## rhombohedral La5Y3Cu9Si5Pd3 (#160)
ML-r2SCAN results
atomic volume: 19.3 Å3/atom

## monoclinic ZrTaAuIn (#6)
ML-PBEsol results
crystal density: 12.5 g/cc